Machine-learning estimates, not calculations

{"formula": "tetragonal ScPO₄ (110) grown on orthorhombic BaSiO₃ (001)", "xc": "surrogate r2SCAN+rVV10", "W_sep [J m⁻²]": 0.7}
{"formula": "orthorhombic ScSi (010) grown on tetragonal Cu₂HgGeS₄ (110)", "xc": "surrogate r2SCAN+rVV10", "remark": "this method failed a lab check: work of separation", "W_sep [J m⁻²]": 1.92}
{"formula": "tetragonal Nb₅Si₃ (110) grown on cubic Cs₂PbCl₆ (110)", "xc": "surrogate r2SCAN+rVV10", "remark": "this method failed a lab check: work of separation", "W_sep [J m⁻²]": 2.58}
{"formula": "rutile RuO₂ (110) grown on tetragonal SrGa₄ (112)", "xc": "surrogate r2SCAN+rVV10", "W_sep [J m⁻²]": 2.45}
{"formula": "trigonal Zr₅Te₆ (101̄0) grown on bcc Nb (110)", "xc": "surrogate r2SCAN+rVV10", "W_sep [J m⁻²]": 2.57}
{"formula": "Pm-3m HoTl(100) on F-43m SiC(100)", "xc": "surrogate r2SCAN+rVV10", "remark": "this method failed a lab check: work of separation", "W_sep [J m⁻²]": 4.37}
{"formula": "I-42d AgAlSe2(101) on Pa-3 ZnSe2(110)", "xc": "surrogate r2SCAN+rVV10", "W_sep [J m⁻²]": 0.65}
{"formula": "R-3m TlSbTe2(0001) on I4/m Ga2Te5(100)", "xc": "surrogate r2SCAN+rVV10", "W_sep [J m⁻²]": 0.28}
{"formula": "Im-3m V(110) on P42/nmc ZrO2(001)", "xc": "surrogate r2SCAN+rVV10", "remark": "this method failed a lab check: work of separation", "W_sep [J m⁻²]": 2.99}
{"formula": "hexagonal Ti₅Si₃ (0001) grown on A-type Nd₂O₃ (0001)", "xc": "surrogate r2SCAN+rVV10", "remark": "this method failed a lab check: work of separation", "W_sep [J m⁻²]": 1.94}
{"formula": "CsCl-type NdZn (111) grown on bcc Cs (100)", "xc": "surrogate r2SCAN+rVV10", "W_sep [J m⁻²]": 0.71}
{"formula": "Pc Ag2ZnSiS4(010) on Pmn21 Cu2CdSiS4(010)", "xc": "surrogate r2SCAN+rVV10", "W_sep [J m⁻²]": 0.77}